Estimates for ideal, clean interfaces

compound & theory & remark & result \\
\hline
HgF2 (110)/CaZrO3 (100) & ML-predicted r²SCAN+rVV10 & - & work of separation per unit area 2.32 J m-2 \\
MgAu (110)/Ta2C (01-11) & ML-predicted r²SCAN+rVV10 & - & work of separation per unit area 2.37 J m-2 \\
ZnPdF6 (01-12)/BeO (0001)A & ML-predicted r²SCAN+rVV10 & - & work of separation per unit area 0.87 J m-2 \\
Fd-3m MgCu2(110) on F-43m AlAs(110) & ML-predicted r²SCAN+rVV10 & this method failed a lab check: work of separation & work of separation per unit area 1.74 J m-2 \\
TmTl (100)/InP (100) & ML-predicted r²SCAN+rVV10 & this method failed a lab check: work of separation & work of separation per unit area 2.9 J m-2 \\
rock salt-structured TaN (001)–CuAu (101) interface & ML-predicted r²SCAN+rVV10 & this method has passed no lab check, and failed one on pairs that react & interface separation energy 2.21 J m-2 \\
P63/mmc Cr2AlC(0001) on R-3m PdCoO2(01-15) & ML-predicted r²SCAN+rVV10 & - & work of separation per unit area 3.85 J m-2 \\
Pd16S7 (110)/ErMg (110) & ML-predicted r²SCAN+rVV10 & - & work of separation per unit area 3.71 J m-2 \\
AuSn (10-10)/CrO2 (100) & ML-predicted r²SCAN+rVV10 & - & work of separation per unit area 1.2 J m-2 \\
MoC (11-20)/Cu2ZnGeS4 (110) & ML-predicted r²SCAN+rVV10 & this method failed a lab check: work of separation & work of separation per unit area 1.78 J m-2 \\
Sn (110)/SrCl2 (110) & ML-predicted r²SCAN+rVV10 & this method failed a lab check: work of separation & work of separation per unit area 0.29 J m-2 \\
YGe (111)/Li2O (111) & ML-predicted r²SCAN+rVV10 & this method failed a lab check: work of separation & work of separation per unit area 0.72 J m-2 \\